Compound & Space group & System & Theory & Remark & Result \\
\hline
InAlSi & Cmce & (111) surface & ML-r²SCAN+rVV10 & - & work function Φ 4.18 eV \\
Ba$_{2}$Mg$_{12}$Ag$_{5}$ & R-3m & - & ML-r2SCAN meta-GGA & - & K$_{0}$ 40.1 GPa \\
TiCd$_{3}$F$_{12}$ & Cm & at T = 300 K & ML-r²SCAN+rVV10 & - & k$_{L}$ (no isotope scattering) 1.11 W m⁻¹ K⁻¹ \\
LaInO$_{3}$/PbTiO$_{3}$ heterojunction, pseudomorphic on BaSn$_{0.25}$Ti$_{0.75}$O$_{3}$(001) & - & - & an ML model of a dielectric-dependent hybrid + SOC & this method failed a lab check & conduction band discontinuity ΔE$_{c}$ (positive if higher in the second layer) -1.61 eV \\